# Approximate values from a learned model for real and hypothetical materials

ML-r²SCAN+rVV10 with HSE06 band edges gives KTmS$_2$(10-14) [R-3m] with a hexagonal C(0001) overlayer (remark: this method failed a lab check; 4f levels left out) a Φ$_{Bn}$ of 2.34 eV.
ML-r²SCAN+rVV10 with HSE06 band edges gives tungsten incorporated on the germanium sublattice ($\mathrm{W_{Ge}}$) in orthorhombic GeTe (germanium telluride) (No. 62) (remark: further charges may be stable) a transition level ε(0/+) measured from the VBM of 0.16 eV.
ML-r2SCAN gives the (110) face of orthorhombic CaHf$_7$S$_{12}$ (No. 63) a surface energy σ of 0.64 J/m2.
ML-r2SCAN predicts that a-Ni$_{49}$Fe$_{25}$Ta$_4$B$_{22}$ (at.%) (remark: a learned potential made the glass) has a material density of 8.62 g/cm³.
ML-r²SCAN, quasi-harmonic to first order gives hexagonal Ba$_9$Zn$_8$C$_{48}$ (No. 187) a mean linear thermal expansion coefficient at 300 K from r2SCAN of 8.9 ppm/°C.
ML-HSE06 with spin–orbit coupling predicts that ZnS0.0625Se0.8125Te0.125/Zn0.9375Mg0.0625S on Zn0.4375Mg0.5625S(110) (remark: this method failed a lab check) has a conduction band offset E$_c$(Zn$_{0.9375}$Mg$_{0.0625}$S) − E$_c$(ZnS$_{0.0625}$Se$_{0.8125}$Te$_{0.125}$) of -0.01 eV.
ML-HSE06 gives non-crystalline Al$_{0.85}$Sr$_{0.15}$O$_{0.742}$N$_{0.455}$ (remark: a learned potential made the glass) a predicted band gap including tail states of 3.65 eV.
ML-r²SCAN+rVV10 with HSE06 band edges gives P4/mmm TaRu(101) on Ia-3 Dy2O3(110) (remark: this method failed a lab check; 4f levels left out) a Φ$_{Bn}$ of 1.25 eV.
ML-r2SCAN predicts that amorphous Al68Si16Mo16 (remark: a learned potential made the glass) has a formation energy E$_f$ of 0.00 eV per atom.
ML-HSE06 predicts that indium incorporated on the cadmium sublattice ($\mathrm{In_{Cd}}$) in tetragonal AgCuCdSiTe$_4$ (No. 82) (remark: further charges may be stable) has a transition level ε(0/+) measured from the VBM of 1.05 eV.
ML-HSE06 gives rhombohedral Sc$_3$AsO$_7$ (No. 146) a predicted band gap of 5.36 eV.
ML-r²SCAN with HSE06 band edges gives the sulfur self-interstitial ($\mathrm{S_{i}}$) in orthorhombic NaAlP$_2$S$_6$ (No. 43) (remark: further charges may be stable) a transition level ε(0/+) measured from the VBM of 0.77 eV.